Q: What does ML-r2SCAN give for ScInGe in Cmcm?
A: The resistivity at 300 K is 25.7 μΩ cm.

Task: estimate the ML-r2SCAN result for CaMg4Si3 in P4/mmm.
Answer: resistivity at 300 K 52 μΩ cm

Task: estimate the ML-PBEsol + spin-orbit coupling result for Ni18In2VY3 in P-1, triclinic.
Answer: resistivity at 300 K 44.0 μΩ cm

Task: estimate the ML-r2SCAN result for WCu2Mn4CN8 in P2_1/m, monoclinic.
Answer: resistivity at 300 K 79 μΩ cm

Q: What does ML-r2SCAN give for Hf3SiC in Cmcm, orthorhombic?
A: The resistivity at 300 K is 28.6 μΩ cm.

Task: estimate the ML-r2SCAN result for Ho3Zn4Cd2In2 in P2/m.
Answer: resistivity at 300 K 31.1 μΩ cm

Task: estimate the ML-PBEsol + spin-orbit coupling result for Sn4Al2Nb3C9 in P-3m1, trigonal.
Answer: resistivity at 300 K 34.2 μΩ cm

Task: estimate the ML-r2SCAN result for PtAu2Pb2 in C2/c.
Answer: resistivity at 300 K 35.0 μΩ cm

Q: What does ML-PBEsol + spin-orbit coupling give for Os3Ga2V16Ac9 in F-43m, cubic?
A: The resistivity at 300 K is 271 μΩ cm.

Q: What does ML-r2SCAN give for Nb2DyGe2 in P4_2/mmc, tetragonal?
A: The resistivity at 300 K is 28.4 μΩ cm.

Task: estimate the ML-PBEsol + spin-orbit coupling result for Pd3InTi2Mg4Ca in P2_1/m, monoclinic.
Answer: resistivity at 300 K 64 μΩ cm

Q: What does ML-PBEsol + spin-orbit coupling give for RuCo11Cr5Zn7Ca in I4, tetragonal?
A: The resistivity at 300 K is 87 μΩ cm.

Q: What does ML-PBEsol give for V3Co3Si11Ir5 in I4/mmm, tetragonal?
A: The resistivity at 300 K is 52 μΩ cm.

Task: estimate the ML-r2SCAN result for LiCuP in P4/nmm.
Answer: resistivity at 300 K 16.5 μΩ cm

Q: What does ML-PBEsol give for ZnRh in Pm-3m, cubic?
A: The resistivity at 300 K is 4.48 μΩ cm.

Q: What does ML-r2SCAN give for ScZrC in Imma?
A: The resistivity at 300 K is 34.5 μΩ cm.

Q: What does ML-PBEsol + spin-orbit coupling give for EuLa2 in Imma?
A: The resistivity at 300 K is 100 μΩ cm.

Task: estimate the ML-r2SCAN result for Rh3Ga2Al5Zr3 in R3, rhombohedral.
Answer: resistivity at 300 K 54 μΩ cm

Task: estimate the ML-r2SCAN result for MgSmSb in I4/mmm, tetragonal.
Answer: resistivity at 300 K 32.4 μΩ cm

Q: What does ML-r2SCAN give for Mg4Sc2N in P-3m1, trigonal?
A: The resistivity at 300 K is 14.9 μΩ cm.

Task: estimate the ML-PBEsol result for Co3Y5PSe8 in Amm2, orthorhombic.
Answer: resistivity at 300 K 118 μΩ cm

Q: What does ML-r2SCAN give for TiSc4N5 in R-3m, rhombohedral?
A: The resistivity at 300 K is 28.7 μΩ cm.

Q: What does ML-r2SCAN give for Ga2Tl3Sr6H3 in I4, tetragonal?
A: The resistivity at 300 K is 101 μΩ cm.

Task: estimate the ML-r2SCAN result for AuCaSb2 in Cmcm, orthorhombic.
Answer: resistivity at 300 K 41.5 μΩ cm